Output of a DFT surrogate for known or invented materials.

When the In (101)–1L-PtTe2 interface is calculated with ML-r²SCAN+rVV10, the unrelaxed separation energy per unit area is 0.57 J/m^2.
When monolayer WSi2N4 on graphite is calculated with ML-r²SCAN+rVV10, the unrelaxed separation energy per unit area is 0.35 J/m^2.
When the graphite–1L-MoTe2 interface is calculated with ML-r²SCAN+rVV10, the unrelaxed separation energy per unit area is 0.33 J/m^2.
When monolayer WSSe (S side down) on Ag(111) is calculated with ML-r²SCAN+rVV10, the unrelaxed separation energy per unit area is 0.65 J/m^2.